Estimates from a network trained on simulations for materials that may not exist (not first-principles results).

formula  functional  remark  n-type SBH [eV]
Ag(110) [Fm-3m]/HgI2(001) [P4_2/nmc]  ML-r2SCAN+rVV10 with HSE06 band edges  this method failed a lab check  0.00
P-3m1 PtSe2(0001) on P4/nmm Ba2OTe(001)  ML-r2SCAN+rVV10 with HSE06 band edges  this method failed a lab check  2.11
Au(111) [Fm-3m]/Pb2O3(100) [P2_1/c]  ML-r2SCAN+rVV10 with HSE06 band edges  this method failed a lab check  0.47
TaAs2(10-1) [C2/m]/MgNb2O6(110) [Pbcn]  ML-r2SCAN+rVV10 with HSE06 band edges  this method failed a lab check  1.44
TiC(100) [Fm-3m]/AlSb(110) [F-43m], coincidence cell 2  ML-r2SCAN+rVV10 with HSE06 band edges  this method failed a lab check  0.94
Co2Si(101) [Pnma]/GdAlO3(110) [Pnma]  ML-r2SCAN+rVV10 with HSE06 band edges  this method failed a lab check; 4f levels left out  3.14
Ag(100) [Fm-3m]/MnTiO3(0001) [R-3]  ML-r2SCAN+rVV10 with HSE06 band edges  this method failed a lab check  1.44
Nb3Se4(10-10) [P6_3/m]/V2Se9(110) [C2/c]  ML-r2SCAN+rVV10 with HSE06 band edges  this method failed a lab check  0.73